Estimated by a model fitted to DFT

compound  space group  system  method  remark  result
2H-MoS2  P63/mmc  Re on Mo's site next to Sc on Mo's site  ML-estimated HSE06  -  binding energy (attraction positive) for Re_Mo(+1) + Sc_Mo(-1) → Re_Mo–Sc_Mo(0) 0.48 eV
GeO2  P3121  interstitial B diffusion, α-quartz, charge +1  estimated HSE06  -  rate-limiting migration barrier 1.79 eV
HfZrO4  Pc  Fe replacing a Hf atom next to an Y atom occupying a Hf site, an ordered alloy  ML-predicted HSE06  -  charge-neutral pair binding energy 0.51 eV
monoclinic ZrO2  -  1NN complex of one Li atom in place of a host Zr atom with F occupying one O site  ML-HSE06  -  complex binding energy, F_O(+1) + Li_Zr(0) → F_O–Li_Zr(+1) 0.6 eV
monoclinic HfO2  P21/c  Mn_Hf-H_i complex  estimated HSE06  -  energy released by the reaction Mn_Hf(-2) + H_i(-1) → Mn_Hf–H_i(-3) -0.27 eV
bixbyite In2O3  Ia-3  La on In's site next to a vacancy of O  ML-estimated HSE06  -  binding energy (attraction positive) for La_In(0) + v_O(+2) → La_In–v_O(+2) 0.1 eV
theta-Al2O3  C2/m  nearest-neighbor pair of a nitrogen interstitial and an extra, interstitial iron atom  surrogate HSE06  -  binding energy for E_F pinned at the valence band's top -2.01 eV
A-type La2O3  -  nearest-neighbor pair of an iron interstitial and magnesium in place of one lanthanum atom  ML-predicted HSE06  shallow levels aren't counted  +2/+1 charge-state transition energy above the VBM 1.9 eV
wurtzite GaN  -  nearest-neighbor pair of Zr substituting for Ga and Na in place of one Ga atom  ML-estimated HSE06  -  fixed-charge binding energy (q = +1) 0.32 eV
4H-SiC  P63mc  nearest-neighbour pair of a single Fe interstitial and Ti occupying one Si site  ML-predicted HSE06  -  binding energy (positive if they attract) (Ti_Si(0) + Fe_i(+2) → Ti_Si–Fe_i(+2)) 0.63 eV
tetragonal SrTiO3  -  complex of a Ca atom occupying a Sr site and Te at an O site  estimated HSE06  -  association energy for Ca_Sr(0) + Te_O(+4) → Ca_Sr–Te_O(+4) 0.32 eV
MgO  Fm-3m  Mn on interstitial sites [0], rock-salt  ML-estimated HSE06  -  migration barrier 0.25 eV